Q: What does ML-r2SCAN+rVV10 give for Ba₇Ti₅In₂Se₉S₁₀ (1̄23) in P1?
A: The surface energy is 0.55 J/m².

Q: What does ML-r2SCAN+rVV10 give for CoHgSe₂ in P4̄m2 (at 300 K)?
A: The isotopically pure lattice thermal conductivity is 1.34 W/(m K).

Task: estimate the ML-r2SCAN result for Zn3Ir in C2/m.
Answer: plasma frequency 5.17 eV

Q: What does ML-r2SCAN+rVV10 give for Sr₂Ag₂PbSeS₃ (111) in Pmm2?
A: The ionization potential is 4.51 eV.

Task: estimate the ML-r2SCAN result for RhO₂/BP(001).
Answer: interface energy -2.89 J/m²

Task: estimate the ML-r2SCAN result for Pd on AlGaN2(000-1).
Answer: interface energy 0.59 J/m²

Q: What does ML-r2SCAN with HSE06 band edges give for ScB₁₂/6H-SiC(0001̄) (remark: this method failed a lab check)?
A: The electron barrier is 1.68 eV.

Task: estimate the ML-r2SCAN result for MgGa2Te4 in I-4.
Answer: electronic permittivity by r2SCAN 7.60

Q: What does ML-r2SCAN+U+rVV10 give for ordered NiI₀.₅Br₁.₅ in P3̄m1?
A: The hole mass is 1.49 m_e.

Q: What does an ML model of a dielectric-dependent hybrid with spin–orbit coupling give for the β-Al₁.₅Ga₀.₅O₃–β-Al₀.₅In₀.₂₅Ga₁.₂₅O₃ heterointerface (substrate: β-Al₁.₅Ga₀.₅O₃(2̄01)) (remark: this method failed a lab check)?
A: The hole barrier from the first layer into the second is -0.62 eV.

Task: estimate the ML-HSE06 result for CrC₂O₄F₆ (100) in P2₁/m (from the bulk band edges).
Answer: ionization potential 9.92 eV

Q: What does ML-HSE06 with spin–orbit coupling give for the In₀.₀₆₂₅Ga₀.₉₃₇₅As–In₀.₁₂₅Al₀.₆₂₅Ga₀.₂₅As₀.₃₇₅Sb₀.₆₂₅ heterointerface (substrate: GaAs(001)) (remark: this method failed a lab check)?
A: The electron barrier from the first layer into the second is 0.24 eV.

Q: What does ML-r2SCAN+rVV10 give for Ibam SiS2(010) on I4/mmm ZrAl3(001) (remark: this method failed a lab check)?
A: The work of separation is 0.78 J/m².

Q: What does ML-r2SCAN give for SrMg₂CaH₈ in R3̄c?
A: The mean electron effective mass is 0.60 electron masses.

Q: What does ML-r2SCAN give for TaNi2Ga on BP(001)?
A: The interface energy is 1.21 J/m².

Q: What does ML-r2SCAN+rVV10 give for Li₃Cu₂SbTeO₄ in P1̄?
A: The predicted band gap is 0.77 eV.

Q: What does ML-r2SCAN with HSE06's shift give for glassy Si₀.₆₁Ba₀.₂₇Al₀.₁₂O₁.₆₇ (remark: a learned potential made the glass; this method failed a lab check)?
A: The predicted Tauc gap is 6.28 eV.

Q: What does ML-r2SCAN give for glassy Sn₀.₈Nb₀.₁₄P₀.₀₆O₂.₁ (remark: a learned potential made the glass)?
A: The static dielectric constant is 14.8.

Q: What does ML-r2SCAN give for CuHP₂O₆ (100) in C2/c?
A: The surface energy is 0.24 J/m².

Q: What does ML-r2SCAN+rVV10 give for amorphous Sn50B47H3 at 2.071 g/cm³ (remark: a learned potential made the glass)?
A: The formation energy is 0.31 eV/atom.

Q: What does ML-r2SCAN+rVV10 give for the Si-ended Ti₃SiC₂(0001)–Rh(111) interface (remark: this method failed a lab check)?
A: The work of separation is 4.99 J/m².

Task: estimate the ML-HSE06 with spin–orbit coupling result for the Si₀.₀₉₃₇₅Ge₀.₉₀₆₂₅–Al₀.₃₇₅Ga₀.₆₂₅As₀.₅₆₂₅P₀.₄₃₇₅ heterointerface (substrate: GaP(001)) (remark: this method failed a lab check).
Answer: electron barrier from the first layer into the second 0.02 eV

Task: estimate the ML-r2SCAN with HSE06 band edges result for antisite P on the Al sublattice in Ca₅Al₂P₆ in Pbam (remark: further charges may be stable).
Answer: transition level above valence band (0/-1) 0.98 eV

Q: What does ML-r2SCAN give for GaSiAsO5 in P21/c?
A: The electronic permittivity by r2SCAN is 3.12.

Q: What does ML-r2SCAN and r2SCAN+rVV10 give for C₂H₅KN₃O₃PSe₂ in P1̄?
A: The electronic permittivity is 3.04.

Task: estimate the ML-r2SCAN result for Gd₉Zn in Pnma.
Answer: shear modulus 21.3 GPa

Task: estimate the ML-r2SCAN result for VNi₂/Si(110).
Answer: interface energy -0.26 J/m²

Q: What does ML-r2SCAN give for the neutral Ca vacancy in CaCu₄As₃ in P4/mmm (Ca-rich)?
A: The formation energy is 3.17 eV.

Task: estimate the ML-r2SCAN result for SrSiAg₆ in P4/mmm.
Answer: plasma frequency 5.30 eV

Q: What does ML-r2SCAN give for a neutral Co vacancy in Mn2CoAl in F-43m (Co-rich)?
A: The formation energy is 1.48 eV.

Q: What does ML-r2SCAN+rVV10 with HSE06 band edges give for PtTe₂ monolayer in contact with Pd(110) (remark: this method failed a lab check)?
A: The electron barrier is 1.04 eV.

Task: estimate the ML-r2SCAN result for BiHf on an amorphous ZrO₂ substrate (remark: a learned potential made the glass).
Answer: unrelaxed work of separation 1.83 J/m²